# Surrogate-model predictions for materials that may not exist

compound	space group	theory	result
Ca2Ga9Cu6Ni5	P3m1	ML-r²SCAN	ρ_0λ along the best axis 10 ×10⁻¹⁶ Ω m²
Ag3Ti8TmCO15	P-43n, No. 218	ML-r²SCAN	reflectance (λ = 450 nm) 17 %